compound, space group, theory, remark, result
Ca4SiP4(001) surface, "P42/nmc, no. 137", an ML model of the study of adsorption in HSE06 (starting from r2SCAN's structures), -, ΔE_O* (HSE06) 0.19 eV
P-6m2 NbN(10-10) on Pnma Bi2S3(100), -, ML-r2SCAN+rVV10 with HSE06 band edges, this method failed a lab check, φBn 0.54 eV